Estimated by a model fitted to DFT

{"formula": "Pm-3m ThRh3(111) on R-3 MnTiO3(0001)", "xc": "surrogate r2SCAN+rVV10", "remark": "this method failed a lab check: work of separation", "W_sep [J m⁻²]": 1.84}
{"formula": "Cmcm CaAg(010) on Pm-3m TbMg(111)", "xc": "surrogate r2SCAN+rVV10", "W_sep [J m⁻²]": 1.4}
{"formula": "tetragonal Ti2N(110) with a cubic SrPd2(111) overlayer", "xc": "surrogate r2SCAN+rVV10", "W_sep [J m⁻²]": 2.56}
{"formula": "cubic Rb2PtCl6(110) with a cubic Rb2SnCl6(110) overlayer", "xc": "surrogate r2SCAN+rVV10", "W_sep [J m⁻²]": 0.37}
{"formula": "fcc Th(100) with a fcc Au(110) overlayer", "xc": "surrogate r2SCAN+rVV10", "W_sep [J m⁻²]": 3.61}
{"formula": "hexagonal La(0001) with a hexagonal Ta3AlC2(0001) overlayer", "xc": "surrogate r2SCAN+rVV10", "W_sep [J m⁻²]": 3.09}
{"formula": "cubic Yb(111) with an orthorhombic NiSi(001) overlayer", "xc": "surrogate r2SCAN+rVV10", "W_sep [J m⁻²]": 2.81}
{"formula": "hexagonal Ta2AlC(0001) with an orthorhombic Fe3C(010) overlayer", "xc": "surrogate r2SCAN+rVV10", "W_sep [J m⁻²]": 5.1}
{"formula": "fcc Rh(111) with a cubic LuRh2(110) overlayer", "xc": "surrogate r2SCAN+rVV10", "W_sep [J m⁻²]": 3.95}
{"formula": "Li(110) on Ni2Si(101)", "xc": "surrogate r2SCAN+rVV10", "remark": "this method has passed no lab check, and failed one on pairs that react", "W_sep [J m⁻²]": 2.56}
{"formula": "P63/mmc Be(0001) on Pnma LaInO3(001)", "xc": "surrogate r2SCAN+rVV10", "remark": "this method failed a lab check: work of separation", "W_sep [J m⁻²]": 2.13}
{"formula": "cubic LiCl(100) with a β-BaB2O4(11-20) overlayer", "xc": "surrogate r2SCAN+rVV10", "W_sep [J m⁻²]": 0.52}
{"formula": "tetragonal PrOCl(001) with a cubic CdTe(100) overlayer", "xc": "surrogate r2SCAN+rVV10", "W_sep [J m⁻²]": 0.22}
{"formula": "orthorhombic AlO2H(100) with a tetragonal Nb4N5(100) overlayer", "xc": "surrogate r2SCAN+rVV10", "remark": "this method failed a lab check: work of separation", "W_sep [J m⁻²]": 1.08}
{"formula": "trigonal Sm2O2Se(01-11) with a CsCl-type NdCd(110) overlayer", "xc": "surrogate r2SCAN+rVV10", "remark": "this method failed a lab check: work of separation", "W_sep [J m⁻²]": 1.68}
{"formula": "CdSb-type ZnAs(001) with a tetragonal V3B2(100) overlayer", "xc": "surrogate r2SCAN+rVV10", "remark": "this method failed a lab check: work of separation", "W_sep [J m⁻²]": 2.81}